Machine-learning estimates, not calculations

At the surrogate HSE06 level, Re on Al's site next to Sn on Al's site in wurtzite AlN [P63mc] (remark: shallow levels aren't counted) shows a charge-state transition level (+1/0) referenced to the VBM of 3.92 eV.

At the ML-estimated HSE06 level, Cd replacing Ga complexed with Zn replacing Ga in wurtzite gallium mononitride [P6₃mc] (remark: shallow levels aren't counted) shows a charge-state transition level (0/-1) referenced to the VBM of 0.43 eV.

At the estimated HSE06 level, Ba replacing Hf complexed with a vacancy on the Hf sublattice in monoclinic hafnium(IV) oxide shows a binding energy E_b for Ba_Hf⁻² + V_Hf⁰ → (Ba_Hf–V_Hf)⁻² (energy cost of separating the pair) of 2.23 eV.

According to surrogate HSE06, B replacing Sn complexed with In replacing Sn in rutile tin(IV) oxide [P4₂/mnm] has a binding energy E_b for B_Sn⁺¹ + In_Sn⁰ → (B_Sn–In_Sn)⁺¹ (energy cost of separating the pair) of 1.13 eV.

At the estimated HSE06 level, Ti interstitial migration in carbon [Fd-3m] (diamond-cubic, q = +4) shows a migration barrier of 2.22 eV.

According to ML-predicted HSE06, Se replacing Si complexed with vanadium replacing Si in zincblende SiGe [F-43m] (an ordered alloy) has a binding energy E_b for neutral defects (energy cost of separating the pair) of 0.62 eV.

According to estimated HSE06, Ge replacing La complexed with Y replacing La in rhombohedral perovskite lanthanum aluminium oxide has a binding energy E_b for E_F at the VBM (energy cost of separating the pair) of 0.16 eV.

According to ML-estimated HSE06, Fe on Hf's site next to Ta on Hf's site in HfZrO4 [Pc] (an ordered alloy) has a binding energy E_b for neutral defects (energy cost of separating the pair) of 3.81 eV.

At the ML-estimated HSE06 level, Sc replacing B complexed with a vacancy on the B sublattice in boron nitride [F-43m] shows a binding energy E_b for neutral defects (energy cost of separating the pair) of 1.26 eV.

According to ML-estimated HSE06, F replacing S complexed with Re replacing W in 2H-tungsten(IV) sulfide has a binding energy E_b for neutral defects (energy cost of separating the pair) of 0.57 eV.

According to surrogate r²SCAN, Mn interstitial migration in carborundum [P6₃mc] (4H, q = +2) has a migration barrier of 2.89 eV.

According to ML-predicted HSE06, Ti replacing W complexed with a vacancy on the W sublattice in 2H-tungsten(IV) selenide has a binding energy E_b for neutral defects (energy cost of separating the pair) of 0.89 eV.

At the ML-predicted HSE06 level, an interstitial Be atom complexed with an interstitial H atom in hexagonal germanium(IV) oxide shows a binding energy E_b for Beᵢ⁰ + Hᵢ⁺¹ → (Beᵢ–Hᵢ)⁺¹ (energy cost of separating the pair) of 2.49 eV.

According to estimated HSE06, O replacing As complexed with O replacing As in zincblende gallium monoarsenide has a binding energy E_b for O_As⁺¹ + O_As⁺¹ → (O_As–O_As)⁺² (energy cost of separating the pair) of 0.16 eV.

At the ML-predicted r²SCAN level, Pt interstitial migration in gallium monophosphide [F-43m] (zinc-blende, q = +1) shows a migration barrier of 0.57 eV.

At the ML-HSE06 level, Te replacing O complexed with Zr replacing Si in low quartz (silicon(IV) oxide) shows a binding energy E_b for Te_O⁺² + Zr_Si⁰ → (Te_O–Zr_Si)⁺² (energy cost of separating the pair) of 1.97 eV.